ML estimates for materials that may not exist (not simulated directly)

We ran ML-HSE06, on the structure from r2SCAN+U, of the electrons alone, at long wavelengths on Ca₂Ti₃AlGaO₁₀ (Ima2, orthorhombic) and found that its n_max − n_min is 0.146. When Ag₂CdSiTe₂S₂ (Fmm2, orthorhombic) is calculated with ML-DFT-HSE06, the n_max − n_min is 0.140. We ran ML-DFT-HSE06 on SrCu₄VO(PO₄)₄ (P42₁2, tetragonal) and found that its n_max − n_min is 0.036. When Ba₆Si₂GeS₆O₆ (P4̄2m, tetragonal) is calculated with ML-r2SCAN and r2SCAN+rVV10, the n_max − n_min is 0.035. We ran ML-r2SCAN+U and HSE06 on BaW6O11 (Cmcm) and found that its n_max − n_min is 0.434. When Nd₂NCl₃ (Ibam, orthorhombic) is calculated with ML-DFT-HSE06, the n_max − n_min is 0.081. We ran ML-PBEsol+U on Li₄SnO₅ (P1̄, triclinic) and found that its n_max − n_min is 0.180. We ran ML-DFT-HSE06 on Ca₂SnGeO₆ (Pnc2, orthorhombic) and found that its n_max − n_min is 0.019.